Ta4Ga3Mo4C3 (P-4m2, tetragonal) by ML-PBEsol + SOC => resistivity ρ at 300 K 54 μΩ-cm
Ir6Mg5B2 (P-62m, hexagonal) by ML-r2SCAN => resistivity ρ at 300 K 16.1 μΩ-cm
LaPt2Sn2 (I4/mmm) by ML-r2SCAN => resistivity ρ at 300 K 29.6 μΩ-cm
Hf5Fe4Co (P4/mmm, tetragonal) by ML-r2SCAN => resistivity ρ at 300 K 13.7 μΩ-cm
Y2Ge3Ir2Pt3 (P63/mmc) by ML-PBEsol + SOC => resistivity ρ at 300 K 45.4 μΩ-cm
CrTi3N4 (P-6m2, hexagonal) by ML-r2SCAN => resistivity ρ at 300 K 50 μΩ-cm
Mg2Zn7Ag6Au6 (Cm) by ML-PBEsol => resistivity ρ at 300 K 7.6 μΩ-cm
CaZn5Al7 (P-3m1, trigonal) by ML-PBEsol => resistivity ρ at 300 K 11.0 μΩ-cm
Fe2ZrSb (P63/mmc, hexagonal) by ML-PBEsol + SOC => resistivity ρ at 300 K 84 μΩ-cm
Y4PdGe8 (Pmm2) by ML-r2SCAN => resistivity ρ at 300 K 38.1 μΩ-cm
ZrTi4N2 (R-3m, rhombohedral) by ML-r2SCAN => resistivity ρ at 300 K 52 μΩ-cm
Ca2La3Y3Ru2 (Pmmm) by ML-r2SCAN => resistivity ρ at 300 K 111 μΩ-cm